Q: What does ML-r2SCAN+rVV10 give for I4/mmm BaO2(110) on P42/mnm TiO2(101) (remark: this method failed a lab check)?
A: The W_sep is 0.7 J/m².

Task: estimate the ML-r2SCAN+rVV10 with HSE06 band edges result for I-42d CuAlTe2(001) on R3m InGaZnO4(11-20).
Answer: valence band offset (CuAlTe2 relative to InGaZnO4) 1.9 eV